Estimates, from a fitted model

# ML-estimated melting point [K]; ML-estimated Debye temperature [kelvins]; ML-estimated bulk modulus [GPa]; ML-estimated highest Γ-point phonon frequency [cm^-1]
ScSn, 1707, 308, 71, 220
GdPt5, 2229, 260, 190, 230
K2Tl2SnSe6, 786, 141, 18, 250
FeSiPt, 1354, 295, 190, 390
B4Ir, 1890, 557, 280, 980
ZrGa6Se11, 1234, 227, 38, 310
Cs4Sn23 (#223), 632, 161, 33, 150
Cd2WSCl8, 616, 158, 20, 430